Output of a DFT surrogate (not first-principles results):

Crystal & Space group & System & Theory & Remark & Result \\
\hline
monolayer GaTe/VTe$_{2}$ interface & - & - & ML-r2SCAN+rVV10 with HSE06 band edges & this method failed a lab check & E$_{c}$ − E$_{F}$ at the interface 1.21 eV \\
Rb3Al7In7Ga7Sb22 & P-1 & - & ML-HSE06 with spin-orbit coupling & - & predicted electronic band gap 0.58 eV \\
KMgBS3 & Cc & - & ML-HSEsol & - & electronic contribution to the dielectric constant 3.46 \\
Hf4AlN3 & P63/mmc & neutral Hf vacancy, Hf-rich & ML-r²SCAN & - & formation enthalpy 2.57 eV \\
GaN with an a-Ca$_{0.7}$Zr$_{0.3}$O$_{0.95}$N$_{0.24}$ overlayer & - & - & ML-r2SCAN with hybrid band edges & a learned potential made the glass; this method failed a lab check & electron barrier height 1.08 eV \\
rhombohedral ZnNi$_{3}$O$_{4}$ & No. 160 & - & ML-r2SCAN+U+rVV10 & - & shear modulus μ 66 GPa \\
tetragonal AuZn$_{2}$GaS$_{4}$ & No. 121 & (102)-oriented surface & ML-BEEF-vdW, on RPBE's structures & - & adsorption energy ΔE_H calculated with the BEEF-vdW functional 0.50 eV \\
amorphous Ge$_{0.33}$As$_{0.32}$Te$_{0.3}$Sb$_{0.05}$ & - & - & ML-r2SCAN+rVV10 & a learned potential made the glass & mass density ρ$_{m}$ 5.32 g/cm3 \\
orthorhombic La$_{2}$Ga$_{4}$O$_{9}$ & No. 55 & - & ML-HSE & without LO-TO splitting & highest Γ-point phonon frequency 846 1/cm \\
Nb2N & P-31m & (10-11) surface & ML-r²SCAN & - & E$_{surf}$ 2.78 J/m^2 \\
rhombohedral Y$_{3}$Rh$_{4}$Hg & No. 166 & (11-26)-oriented surface & ML-r²SCAN & - & electron work function 3.40 eV \\
amorphous Ca$_{0.43}$Te$_{0.4}$Se$_{0.17}$ & - & - & ML-r2SCAN+rVV10 & a learned potential made the glass & formation energy relative to the pure elements -1.29 eV/atom \\
crystalline Sc/a-Al$_{2}$O$_{3}$ interface, with 2 interfacial O atoms per nm² & - & - & ML-r²SCAN & a learned potential made the glass & ideal work of separation with unrelaxed surfaces 4.30 J/m^2 \\
orthorhombic SrCd$_{2}$As$_{2}$ & No. 62 & - & ML-HSE06+D3 & - & predicted electronic band gap 0.78 eV \\
tetragonal ordered AlSb$_{0.5}$P$_{0.5}$ & No. 122 & temperature: 300 & ML-r²SCAN & - & directionally averaged lattice thermal conductivity κ$_{l}$ at room temperature for a monoisotopic composition (Peierls–Boltzmann equation, r2SCAN) 35 W m-1 K-1 \\
Li2SrSiO4 & I-42m & neutral O vacancy, O-rich & ML-r²SCAN & - & formation enthalpy 6.44 eV \\